formula; symmetry; method; imaginary part of the dielectric constant due to interband transitions at 1 eV
NV3Zn3; No. 227; ML-r²SCAN; 36.1